Output of a DFT surrogate (not calculations):

formula	symmetry	system	functional	remark	result
Si covered by a-Si0.7Sn0.3O2	-	-	ML-r2SCAN with hybrid band edges	a learned potential made the glass; this method failed a lab check	electron barrier 0.90 eV
orthorhombic LaSiP3	No. 33	H in an interstitial position	an ML model of the study of a defect (r2SCAN+rVV10, against HSE06's band edges)	further charges may be stable	defect's formation energy in mid-gap, under the growth that favours it 1.01 eV